# Values estimated by a neural network for real and hypothetical materials

With an ML model of a dielectric-dependent hybrid with spin–orbit coupling, we obtain for the BiGaO₃–Ba₀.₅Ca₀.₅GeO₃ heterointerface on KTa₀.₅Sb₀.₅O₃(001) (remark: this method failed a lab check) a conduction band discontinuity ΔEc (positive if higher in the second layer) of -2.1 eV.
Calculations on the YAl₀.₅In₀.₅O₃–LaGa₀.₅Sc₀.₅O₃ heterointerface on Sr₀.₅Pb₀.₅SnO₃(001) with an ML model of a dielectric-dependent hybrid with spin–orbit coupling (remark: this method failed a lab check) yield a conduction band discontinuity ΔEc (positive if higher in the second layer) of 0.6 eV.
Calculations on the PbZrO₃–SrHf₀.₅Sn₀.₅O₃ heterointerface on LaScO₃(001) with an ML model of a dielectric-dependent hybrid with spin–orbit coupling (remark: this method failed a lab check) yield a conduction band discontinuity ΔEc (positive if higher in the second layer) of 1.9 eV.
Calculations on the NaTaO₃–SrSn₀.₂₅Ti₀.₇₅O₃ heterointerface on SrZr₀.₅Ti₀.₅O₃(001) with an ML model of a dielectric-dependent hybrid with spin–orbit coupling (remark: this method failed a lab check) yield a conduction band discontinuity ΔEc (positive if higher in the second layer) of -0.2 eV.
With an ML model of a dielectric-dependent hybrid with spin–orbit coupling, we obtain for the β-Al₀.₇₅Ga₁.₂₅O₃–β-Al₀.₇₅In₀.₅Ga₀.₇₅O₃ heterointerface on β-Al₁.₂₅Ga₀.₇₅O₃(−201) (remark: this method failed a lab check) a conduction band discontinuity ΔEc (positive if higher in the second layer) of -0.6 eV.
Calculations on the β-Al₁.₅In₀.₅O₃–β-AlIn₀.₂₅Ga₀.₇₅O₃ heterointerface on β-AlGaO₃(001) with an ML model of a dielectric-dependent hybrid with spin–orbit coupling (remark: this method failed a lab check) yield a conduction band discontinuity ΔEc (positive if higher in the second layer) of -0.2 eV.
With an ML model of a dielectric-dependent hybrid with spin–orbit coupling, we obtain for K0.5Ag0.5TaO3/CaSnO3 on LaAlO3(001) (remark: this method failed a lab check) a conduction band discontinuity ΔEc (positive if higher in the second layer) of 1.0 eV.
Calculations on CaTiO3/NaSbO3 on SrTiO3(001) with an ML model of a dielectric-dependent hybrid with spin–orbit coupling (remark: this method failed a lab check) yield a conduction band discontinuity ΔEc (positive if higher in the second layer) of -1.4 eV.
Calculations on the β-Y₀.₅In₀.₂₅Ga₁.₂₅O₃–β-AlGaO₃ heterointerface on β-Al₁.₂₅In₀.₂₅Ga₀.₅O₃(010) with an ML model of a dielectric-dependent hybrid with spin–orbit coupling (remark: this method failed a lab check) yield a conduction band discontinuity ΔEc (positive if higher in the second layer) of 0.9 eV.
Calculations on the β-Al₁.₅In₀.₅O₃–β-Ga₂O₃ heterointerface on β-In₀.₂₅Ga₁.₇₅O₃(010) with an ML model of a dielectric-dependent hybrid with spin–orbit coupling (remark: this method failed a lab check) yield a conduction band discontinuity ΔEc (positive if higher in the second layer) of -0.9 eV.
Calculations on the SrHf₀.₇₅Ti₀.₂₅O₃–BaHf₀.₅Sn₀.₅O₃ heterointerface on La₀.₅Bi₀.₅In₀.₅Y₀.₅O₃(001) with an ML model of a dielectric-dependent hybrid with spin–orbit coupling (remark: this method failed a lab check) yield a conduction band discontinuity ΔEc (positive if higher in the second layer) of 1.6 eV.
With an ML model of a dielectric-dependent hybrid with spin–orbit coupling, we obtain for the BaTiO₃–YSc₀.₅In₀.₅O₃ heterointerface on YIn₀.₇₅Lu₀.₂₅O₃(001) (remark: this method failed a lab check) a conduction band discontinuity ΔEc (positive if higher in the second layer) of 2.8 eV.